Estimated by a model fitted to DFT

## monoclinic zirconium dioxide [P2_1/c], Si_Zr–W_Zr center
surrogate hybrid DFT (HSE06) results
binding energy (positive if they attract) (Si_Zr(0) + W_Zr(+1) → Si_Zr–W_Zr(+1)): 0.35 eV

## zinc-blende ZnS [F-43m], Te on S's site next to interstitial Cu
ML-estimated hybrid DFT (HSE06) results
binding energy (positive if they attract) (Te_S(0) + Cu_i(+2) → Te_S–Cu_i(+2)): 0.18 eV

## corundum (aluminum oxide), Sr_Al–H_i center
ML-predicted hybrid DFT (HSE06) results
binding energy (positive if they attract) (Sr_Al(0) + H_i(+1) → Sr_Al–H_i(+1)): 0.66 eV

## monoclinic hafnia [P2_1/c], Mo_Hf–Co_i center
ML-hybrid DFT (HSE06) results
binding energy (positive if they attract) (Mo_Hf(+1) + Co_i(+1) → Mo_Hf–Co_i(+2)): 0.03 eV

## wurtzite aluminum nitride, Mn_Al–Na_i center
estimated hybrid DFT (HSE06) results
binding energy (positive if they attract) (Mn_Al(0) + Na_i(+1) → Mn_Al–Na_i(+1)): 0.29 eV

## 4H-silicon carbide, Bi_Si–N_i center
estimated hybrid DFT (HSE06) results
binding energy (positive if they attract) (Bi_Si(-1) + N_i(-1) → Bi_Si–N_i(-2)): -0.01 eV

## anatase titanium dioxide, interstitial iron (Fe_i) diffusion, singly positive
estimated hybrid DFT (HSE06) results
migration barrier: 0.78 eV

## zinc-blende gallium arsenide [F-43m], P_As–C_i center
ML-hybrid DFT (HSE06) results
remark: shallow levels aren't counted
transition level above valence band (+1/0): 0.17 eV

## bromellite (beryllium oxide), P_Be–H_i center
surrogate hybrid DFT (HSE06) results
binding energy (positive if they attract) (P_Be(-3) + H_i(-1) → P_Be–H_i(-4)): 0.05 eV

## beta-Ga2O3 [C2/m], Ta on Ga's site next to a vacancy of Ga
ML-predicted hybrid DFT (HSE06) results
binding energy (positive if they attract) (Fermi level at mid-gap): 2.71 eV

## alpha-quartz silica [P3_221], Al_Si–O_i center
ML-hybrid DFT (HSE06) results
remark: shallow levels aren't counted
transition level above valence band (+2/+1): 0.24 eV

## hexagonal La2O3 [P-3m1], S on O's site next to interstitial H
surrogate hybrid DFT (HSE06) results
binding energy (positive if they attract) (S_O(+6) + H_i(+1) → S_O–H_i(+7)): -0.58 eV

## ZnTe [F-43m], As migration by the interstitial mechanism, zinc-blende, charge -1
estimated DFT (r2SCAN) results
migration barrier: 0.69 eV

## zircon-type ZrSiO4, interstitial sulfur (S_i) diffusion, doubly positive
ML-estimated DFT (r2SCAN) results
migration barrier: 1.39 eV

## diamond cubic silicon [Fd-3m], Se_Si–Cr_i center
ML-estimated hybrid DFT (HSE06) results
binding energy (positive if they attract) (between neutral defects): 0.98 eV

## wurtzite gallium nitride, Ti_Ga–Y_Ga center
ML-hybrid DFT (HSE06) results
remark: shallow levels aren't counted
transition level below conduction band (+1/0): 0.31 eV

## Cu2O [Pn-3m], Ba on Cu's site next to Lu on Cu's site
estimated hybrid DFT (HSE06) results
binding energy (positive if they attract) (between neutral defects): 0.22 eV

## β-silicon nitride [P6_3/m], S_N–Y_Si center
ML-hybrid DFT (HSE06) results
remark: shallow levels aren't counted
transition level above valence band (0/-2): 5.02 eV

## zinc-blende CdTe [F-43m], Se on Te's site next to Ti on Cd's site
estimated hybrid DFT (HSE06) results
binding energy (positive if they attract) (Se_Te(0) + Ti_Cd(+1) → Se_Te–Ti_Cd(+1)): 0.1 eV

## zinc-blende SiGe [F-43m], Ag_Si–Ag_Si center, an ordered alloy
estimated hybrid DFT (HSE06) results
binding energy (positive if they attract) (Ag_Si(0) + Ag_Si(0) → Ag_Si–Ag_Si(0)): 0.34 eV

## HZO [Pc], Ca_Hf–La_Zr center, an ordered alloy
estimated hybrid DFT (HSE06) results
binding energy (positive if they attract) (between neutral defects): 0.67 eV

## disilicon dinitride oxide [Cmc2_1], substitutional arsenic impurity at the silicon site neighboring an interstitial vanadium atom
ML-predicted hybrid DFT (HSE06) results
binding energy (positive if they attract) (As_Si(+1) + vanadium_i(+2) → As_Si–vanadium_i(+3)): -1.15 eV

## wurtzite zinc oxide, interstitial copper (Cu_i) diffusion, doubly positive
ML-estimated DFT (r2SCAN) results
migration barrier: 0.53 eV

## diamond-cubic carbon, interstitial lutetium (Lu_i) diffusion, triply positive
estimated hybrid DFT (HSE06) results
migration barrier: 2.88 eV

## orthorhombic nickel monosilicide, V_Si-mediated W_Si diffusion
surrogate DFT (r2SCAN) results
migration barrier: 1.91 eV

## CuAu-I ordered InGaAs2 [P-4m2], C on Ga's site next to K on Ga's site, an ordered alloy
ML-predicted hybrid DFT (HSE06) results
remark: shallow levels aren't counted
transition level above valence band (0/-1): 0.25 eV

## BN [F-43m], O on N's site next to interstitial Co
surrogate hybrid DFT (HSE06) results
binding energy (positive if they attract) (Fermi level at the conduction band's bottom): 1.53 eV

## bixbyite yttria, V_Y-mediated Cu_Y diffusion, net charge -5
estimated DFT (r2SCAN) results
migration barrier: 1.95 eV

## GaP [F-43m], Mo migration by the interstitial mechanism, zinc-blende, charge +1
ML-estimated DFT (r2SCAN) results
migration barrier: 1.1 eV

## diamond-cubic Ge [Fd-3m], vacancy of Ge next to interstitial Be
surrogate hybrid DFT (HSE06) results
binding energy (positive if they attract) (Fermi level at the conduction band's bottom): 2.36 eV

## cassiterite (tin dioxide), Cd_Sn–Sb_Sn center
ML-estimated hybrid DFT (HSE06) results
remark: shallow levels aren't counted
transition level above valence band (+1/0): 0.46 eV

## rutile germania, Cr_i–Na_i center
estimated hybrid DFT (HSE06) results
remark: shallow levels aren't counted
transition level above valence band (+3/+2): 2.24 eV